Estimates from a network trained on simulations (not calculations)

[ML-DFT-r2SCAN] La4NiIn3 (space group P4/mmm, tetragonal): elastic constant (C11) = 71 GPa
[ML-DFT-r2SCAN] ZrTiTaNb (space group F-43m, cubic): elastic constant (C11) = 171 GPa
[ML-DFT-r2SCAN] CdBeTi2N4 (space group I-4): elastic constant (C11) = 249 GPa
[ML-DFT-r2SCAN] Sc3MgNi8 (space group R3m): elastic constant (C11) = 249 GPa
[ML-r2SCAN and PBEsol+U] NH4RuAs3O6 (space group R3, rhombohedral): elastic constant (C11) = 73 GPa
[ML-DFT-r2SCAN] Ti8NiRh3 (space group R3): elastic constant (C11) = 255 GPa
[ML-DFT-r2SCAN] Ti5Sc2In (space group I4/mmm, tetragonal): elastic constant (C11) = 135 GPa
[ML-DFT-r2SCAN] Ta4Mn3Ga8Ru (space group P-4, tetragonal): elastic constant (C11) = 231 GPa